Approximate values from a learned model for real and hypothetical materials.

crystal & space group & theory & remark & estimated band gap [eV] \\
\hline
monoclinic TiLi$_{3}$KTeSe$_{3}$ & No. 4 & ML-HSE06 hybrid DFT & - & 2.70 \\
orthorhombic AlCoZnO$_{4}$ & No. 63 & ML-HSE06 hybrid DFT & - & 3.68 \\
Cs2HgSnSe4 & P42/mcm & ML-GW (G0W0@r2SCAN) & - & 2.82 \\
triclinic Ag$_{3}$Y$_{3}$Eu$_{2}$K$_{10}$Br$_{26}$ & No. 2 & ML-HSE06 hybrid DFT & - & 2.97 \\
tetragonal Ag$_{2}$LiCs$_{6}$F$_{15}$ & No. 123 & ML-HSE06 hybrid DFT & - & 1.58 \\
monoclinic CrP$_{3}$O$_{9}$ & No. 14 & ML-HSE06 hybrid DFT & - & 5.38 \\
cubic Cd$_{3}$BeTe$_{4}$ & No. 215 & ML-GW (G0W0@r2SCAN) & - & 2.32 \\
trigonal PdTeSe & No. 156 & ML-HSE06 hybrid DFT & - & 0.00 \\
hexagonal SbNaO$_{3}$ & No. 185 & ML-HSE06 hybrid DFT & - & 3.93 \\
triclinic Ba2Sm4InS9 & P-1, #2 & ML-GW (G0W0@HSE06) & 4f levels left out & 1.80 \\
Cs2LiPO4 & F-43m & ML-HSE06 hybrid DFT & - & 6.36 \\
triclinic C$_{16}$H$_{28}$Cl$_{2}$N$_{4}$PdSe$_{2}$ & No. 2 & ML-HSE06 hybrid DFT & - & 3.54 \\
orthorhombic Ir$_{2}$SnSrO$_{6}$ & No. 63 & ML-HSE06 hybrid DFT & - & 2.90 \\
triclinic NiZn$_{4}$S$_{5}$ & No. 1 & ML-HSE06 hybrid DFT & - & 2.15 \\
trigonal InRh$_{4}$Zr$_{2}$As$_{3}$ & No. 156 & ML-HSE06 hybrid DFT & - & 0.00 \\
In2SiSe & I-42d & ML-DD-RSH-CAM with spin-orbit coupling & - & 1.04 \\
CdKVCl6 & C2 & ML-HSE06 hybrid DFT & - & 3.02 \\
orthorhombic PtSr$_{2}$S$_{4}$ & No. 43 & ML-DD-r2SCANH with spin-orbit coupling & - & 2.15 \\
trigonal PtInSbO$_{6}$ & No. 143 & ML-DD-r2SCANH with spin-orbit coupling & - & 3.39 \\
tetragonal Lu$_{2}$SeO$_{2}$ & No. 141 & ML-DD-RSH-CAM with spin-orbit coupling & - & 3.75 \\
monoclinic C$_{15}$H$_{7}$N$_{5}$Se & No. 4 & ML-HSE06 hybrid DFT & - & 2.30 \\
triclinic WTmO$_{4}$Br & No. 2 & ML-HSE06 hybrid DFT & 4f levels left out & 3.62 \\
triclinic C$_{18}$H$_{14}$Sb$_{4}$O$_{2}$ & No. 2 & ML-HSE06 hybrid DFT & - & 2.23 \\
Tl5AgI4 & I4/mmm & ML-HSE06 hybrid DFT & - & 1.42 \\
ScAlSiTe & P-3m1 & ML-HSE06 hybrid DFT & - & 0.00 \\
hexagonal V$_{4}$Nb$_{4}$MgGe$_{3}$O$_{24}$ & No. 176 & ML-HSE06 hybrid DFT & - & 2.31 \\
monoclinic TaCa$_{2}$LaY$_{2}$O$_{8}$ & No. 10 & ML-HSE06 hybrid DFT & - & 0.93 \\
trigonal Cu$_{4}$Ge$_{2}$HCl$_{4}$Br & No. 164 & ML-HSEsol & - & 1.66 \\
rhombohedral MnCeNaAsO$_{6}$ & No. 160 & ML-HSE06 hybrid DFT & - & 1.97 \\
rhombohedral Y$_{3}$N$_{2}$H$_{3}$ & No. 166 & ML-HSE06 hybrid DFT & - & 0.97 \\
Rb3LiPu2Se6 & C2/m & ML-HSE06 hybrid DFT & - & 1.27 \\
trigonal Mg$_{3}$B$_{4}$O & No. 164 & ML-HSE06 hybrid DFT & - & 0.00 \\